# Output of a DFT surrogate for known or invented materials

GeZr7O16 (P3121) | ML-DFT (r2SCAN) | direction-averaged coefficient of linear thermal expansion (CLTE) at 300 K: 8 10⁻⁶/K
GeIr2S3 (P21) | ML-r2SCAN, quasi-harmonic to first order | direction-averaged linear expansion coefficient α_L(300 K) computed with the r2SCAN functional: 6 10⁻⁶/K
WB (Cmcm) | ML-r2SCAN, quasi-harmonic to first order | direction-averaged linear expansion coefficient α_L(300 K) computed with the r2SCAN functional: 6 10⁻⁶/K
NiRh2Pt (No. 37) | ML-r2SCAN, quasi-harmonic to first order | direction-averaged linear expansion coefficient α_L(300 K) computed with the r2SCAN functional: 10 10⁻⁶/K
Bi12VO20 (No. 197) | ML-r2SCAN+U | direction-averaged coefficient of linear thermal expansion (CLTE) at 300 K: 15 10⁻⁶/K
SrC3 (No. 6) | ML-DFT (r2SCAN) | direction-averaged coefficient of linear thermal expansion (CLTE) at 300 K: 11 10⁻⁶/K
In6Te7Ru2Pb (No. 2) | ML-r2SCAN, quasi-harmonic to first order | direction-averaged linear expansion coefficient α_L(300 K) computed with the r2SCAN functional: 12 10⁻⁶/K
BaAc4NiS4 (No. 59) | ML-r2SCAN+rVV10, quasi-harmonic to first order | direction-averaged linear expansion coefficient α_L(300 K) computed with the r2SCAN functional: 11 10⁻⁶/K
V2Ni3Ge (No. 194) | ML-r2SCAN, quasi-harmonic to first order | direction-averaged linear expansion coefficient α_L(300 K) computed with the r2SCAN functional: 10 10⁻⁶/K
Ba2SrEuCu2P4 (No. 160) | ML-DFT (r2SCAN) | direction-averaged coefficient of linear thermal expansion (CLTE) at 300 K: 13 10⁻⁶/K
CaPt (No. 63) | ML-DFT (r2SCAN) | direction-averaged coefficient of linear thermal expansion (CLTE) at 300 K: 14 10⁻⁶/K
Cu17Si2Ag6Pd12Au3 (No. 146) | ML-r2SCAN, quasi-harmonic to first order | direction-averaged linear expansion coefficient α_L(300 K) computed with the r2SCAN functional: 15 10⁻⁶/K
Mg9Sc3Ti8Zn12 (Cmmm) | ML-r2SCAN, quasi-harmonic to first order | direction-averaged linear expansion coefficient α_L(300 K) computed with the r2SCAN functional: 14 10⁻⁶/K
Co3Pd2Be13 (No. 187) | ML-r2SCAN, quasi-harmonic to first order | direction-averaged linear expansion coefficient α_L(300 K) computed with the r2SCAN functional: 10 10⁻⁶/K
Ge2MoO5 (No. 14) | ML-DFT (r2SCAN) | direction-averaged coefficient of linear thermal expansion (CLTE) at 300 K: 17 10⁻⁶/K
LaNi12B6 (No. 139) | ML-r2SCAN, quasi-harmonic to first order | direction-averaged linear expansion coefficient α_L(300 K) computed with the r2SCAN functional: 9 10⁻⁶/K
H16C11SeN2O (Ima2) | ML-DFT (r2SCAN) | direction-averaged coefficient of linear thermal expansion (CLTE) at 300 K: 25 10⁻⁶/K
Li2MgSi (No. 215) | ML-r2SCAN, quasi-harmonic to first order | direction-averaged linear expansion coefficient α_L(300 K) computed with the r2SCAN functional: 26 10⁻⁶/K
TiOSe (No. 14) | ML-r2SCAN, quasi-harmonic to first order | direction-averaged linear expansion coefficient α_L(300 K) computed with the r2SCAN functional: 11 10⁻⁶/K
Co2C2As (C2/c) | ML-r2SCAN, quasi-harmonic to first order | direction-averaged linear expansion coefficient α_L(300 K) computed with the r2SCAN functional: 8 10⁻⁶/K
Ca2MgFeO6 (No. 136) | ML-r2SCAN, quasi-harmonic to first order | direction-averaged linear expansion coefficient α_L(300 K) computed with the r2SCAN functional: 12 10⁻⁶/K
La4GaSb (No. 15) | ML-r2SCAN, quasi-harmonic to first order | direction-averaged linear expansion coefficient α_L(300 K) computed with the r2SCAN functional: 13 10⁻⁶/K
Mn3Fe4 (No. 139) | ML-r2SCAN, quasi-harmonic to first order | direction-averaged linear expansion coefficient α_L(300 K) computed with the r2SCAN functional: 13 10⁻⁶/K
Pd6AgBi (P4/mmm) | ML-DFT (r2SCAN) | direction-averaged coefficient of linear thermal expansion (CLTE) at 300 K: 14 10⁻⁶/K
KY(CO3)2 (No. 15) | ML-r2SCAN+U | direction-averaged coefficient of linear thermal expansion (CLTE) at 300 K: 13 10⁻⁶/K
TmCuMo2O8 (No. 82) | ML-r2SCAN, quasi-harmonic to first order | direction-averaged linear expansion coefficient α_L(300 K) computed with the r2SCAN functional: 10 10⁻⁶/K
CsYMnTe3 (No. 63) | ML-DFT (r2SCAN) | direction-averaged coefficient of linear thermal expansion (CLTE) at 300 K: 20 10⁻⁶/K
Cs3Al2As3 (No. 195) | ML-r2SCAN+rVV10 | direction-averaged coefficient of linear thermal expansion (CLTE) at 300 K: 21 10⁻⁶/K
Fe2Al3 (No. 139) | ML-r2SCAN, quasi-harmonic to first order | direction-averaged linear expansion coefficient α_L(300 K) computed with the r2SCAN functional: 10 10⁻⁶/K
CaZrO3 (No. 55) | ML-DFT (r2SCAN) | direction-averaged coefficient of linear thermal expansion (CLTE) at 300 K: 9 10⁻⁶/K
Rb3PtH5 (No. 127) | ML-r2SCAN, quasi-harmonic to first order | direction-averaged linear expansion coefficient α_L(300 K) computed with the r2SCAN functional: 30 10⁻⁶/K
TiFe4Al (No. 216) | ML-r2SCAN, quasi-harmonic to first order | direction-averaged linear expansion coefficient α_L(300 K) computed with the r2SCAN functional: 11 10⁻⁶/K